Rough figures, taken from calculations and perturbed at random

We ran approximate HSE06 on the -3 state of interstitially diffusing N in HfO2 (monoclinic) (remark: The r2SCAN search in 96 sites also met a path whose top is at only about 1.3 eV) and found that its migration energy (within the (1 0 0) plane) is 2.95 eV.